Approximate values: calculated results with some random noise added.

Approximate r²SCAN | Ca incorporated on the Al sublattice (Ca_Al) in 2H-AlN | (0/+1) donor level above the valence band | 0.13 eV
In the case of Fe migration by the interstitial mechanism in Ga2O3 (C2/m, β-phase, charge +3, unpaired electrons: 5), the upper bound to the energy barrier for migration in three dimensions from approximate r²SCAN is about 1.02 eV.
The value we adopt for the approximate HSE06 energy of segregation from the germanium interior to the interface of Zn substituting for Ge or Si at the Ge/Si(111) heterointerface (at a coverage of 1.95 × 10¹⁴ atoms cm⁻²) is about 0.1 eV.
Approximate HSE06 puts the (0 0 1) in-plane migration barrier for Mn migration by the interstitial mechanism in Al2O3 (R-3c, corundum, charge +1) (remark: At the highest saddle the closed shell isn't the lowest electronic state; If the spin changes on the way, to 4 unpaired electrons, the barrier in r2SCAN could be as low as 2.69 eV; If the spin changes on the way, to 4 unpaired electrons, the barrier in HSE06 could be as low as 2.47 eV; If the spin changes on the way, to 2 unpaired electrons, the barrier in r2SCAN in the smaller cell could be as low as 3.43 eV) at 4.24 eV.
[approximate r2SCAN+rVV10] The ideal work of separation (W_sep) for Pm-3m NbRh3(110) on F-43m BeTe(110) (remark: this method failed a lab check: work of separation) is about 2.87 J m⁻².
The approximate r2SCAN+rVV10 with HSE06 band edges value of the VBO (GeI2 relative to In2Se3-oct) for a bilayer with In2Se3-oct on top of GeI2 (remark: this method failed a lab check: barrier for holes) is 0.90 eV.
Note on Co hopping between interstitial positions in zircon-type HfO4Si (q=0, unpaired electrons: 1): upper bound to the energy barrier for migration in three dimensions with approximate r²SCAN is 1.9 eV.
Entry for BaTiO3/PbSnO3 on a (001) PbSnO3 substrate (remark: this method failed a lab check: barrier for electrons): approximate dielectric-dependent hybrid with spin–orbit coupling CBO (PbSnO3 relative to BaTiO3) = 0.23 eV.
If approximate r²SCAN is used for the GaAs/Ge(001) interface containing O interstitials (at a coverage of 0.78 × 10¹⁴ atoms cm⁻²) (remark: a nearly equal site gives another shift), the resulting dopant energy at the interface relative to that in bulk GaAs is -0.5 eV.
